Machine-learning estimates, not calculations

SiO2 in P3221, C migration by the vacancy mechanism, α-quartz, on O's site, paired with a vacancy of O, charge +2
functional: ML-r2SCAN
migration barrier: 3.68 eV

cadmium(II) telluride (CdTe), substitutional O on the Te site neighboring substitutional K on the Cd site (O(Te)–K(Cd))
functional: ML-predicted HSE06
E_bind for K(Cd)^{-} + O(Te)^{0} ⇌ (K(Cd)–O(Te))^{-} (positive if bound): 0.85 eV